* monolayer GaSe on TiS2: ML-r²SCAN+rVV10 unrelaxed W_sep 0.25 J/m²